Estimated by a model fitted to DFT

According to ML-estimated hybrid DFT (HSE06), bromine on the oxygen site paired with aluminum on the hafnium site in monoclinic hafnium oxide has a binding energy of the complex for (Al_Hf–Br_O)⁴⁺ from Al_Hf¹⁺ + Br_O³⁺ (> 0 is attractive) of 2 eV.